Estimates for ideal, clean interfaces

1. film of TiN(100) (Fm-3m) on Cu2ZnGeTe4(001) (I-4): estimated r2SCAN+rVV10 (remark: this method failed a lab check: work of separation) work of separation (WoS) 1.3 J m-2
2. film of ScRh3(100) (Pm-3m) on La(0001) (P63/mmc): estimated r2SCAN+rVV10 work of separation (WoS) 4.25 J m-2
3. P4/mmm FePt(100) on P63mc CdSe(10-10): estimated r2SCAN+rVV10 (remark: this method failed a lab check: work of separation) work of separation (WoS) 1.41 J m-2
4. film of NdCd(110) (Pm-3m) on TiO(20-1) (C2/m): estimated r2SCAN+rVV10 work of separation (WoS) 1.95 J m-2
5. film of La2O3(01-11) (P-3m1) on BaTe3(100) (P-421m): estimated r2SCAN+rVV10 work of separation (WoS) 0.42 J m-2
6. Pnma Ni2Si(101) on Fm-3m Li2Se(111): estimated r2SCAN+rVV10 (remark: this method failed a lab check: work of separation) work of separation (WoS) 0.87 J m-2
7. P42/mmc PtS(110) on I41/amd CaCrO4(110): estimated r2SCAN+rVV10 work of separation (WoS) 0.61 J m-2
8. Au(001) deposited on Mo-terminated rhombohedral MoB2-type MoB2(0001): estimated r2SCAN+rVV10 (remark: this method has passed no lab check, and failed one on pairs that react) interfacial cleavage energy 3.85 J m-2
9. I4/mmm TiGa3(101) on R3m Sb2TeSe2(0001): estimated r2SCAN+rVV10 (remark: this method failed a lab check: work of separation) work of separation (WoS) 0.86 J m-2
10. film of GeO2(10-10) (P3121) on Ge(110) (Fd-3m): estimated r2SCAN+rVV10 work of separation (WoS) 2.22 J m-2
11. Tl(0001) deposited on TiO2(101) (anatase type): estimated r2SCAN+rVV10 (remark: this method failed a lab check: a work of adhesion's change between two substrates) interfacial cleavage energy 0.5 J m-2
12. film of Ba3SnO(110) (Pm-3m) on Ru(10-11) (P63/mmc): estimated r2SCAN+rVV10 work of separation (WoS) 1.92 J m-2
13. Hf(0001) on LaGaO3(010) (orthorhombic perovskite structure): estimated r2SCAN+rVV10 (remark: this method failed a lab check: a work of adhesion's change between two substrates) interfacial cleavage energy 4.02 J m-2
14. film of ZrRu(110) (Pm-3m) on FeSn(0001) (P6/mmm): estimated r2SCAN+rVV10 work of separation (WoS) 3.63 J m-2
15. film of Tc(0001) (P63/mmc) on SrSn(111) (Cmcm): estimated r2SCAN+rVV10 work of separation (WoS) 2.16 J m-2
16. film of Y2BiO2(101) (I4/mmm) on Pd2Ge(11-21) (P-62m): estimated r2SCAN+rVV10 work of separation (WoS) 1.41 J m-2
17. Pmmn RuB2(100) on I4/mmm TiAl3(112): estimated r2SCAN+rVV10 work of separation (WoS) 3.59 J m-2
18. film of TiSi2(010) (Cmcm) on YSi2(001) (I41/amd): estimated r2SCAN+rVV10 work of separation (WoS) 2.68 J m-2
19. Pm-3m RuAl(100) on Pm-3m TmIn3(100): estimated r2SCAN+rVV10 work of separation (WoS) 4.17 J m-2
20. P-43m Cu3TaSe4(100) on Pm-3m LaAlO3(100): estimated r2SCAN+rVV10 work of separation (WoS) 1.13 J m-2
21. film of Sc2C(0001) (P-3m1) on ThSe2(101) (Pnma): estimated r2SCAN+rVV10 (remark: this method failed a lab check: work of separation) work of separation (WoS) 1.79 J m-2
22. film of Ta2Ni(101) (I4/mcm) on V3B2(100) (P4/mbm): estimated r2SCAN+rVV10 work of separation (WoS) 5.63 J m-2
23. film of WTe2(001) (Pmn21) on YGe3(001) (Cmcm): estimated r2SCAN+rVV10 work of separation (WoS) 0.48 J m-2
24. film of CuTe(001) (Pmmn) on AlN(0001)A (P63mc): estimated r2SCAN+rVV10 (remark: this method failed a lab check: work of separation) work of separation (WoS) 0.26 J m-2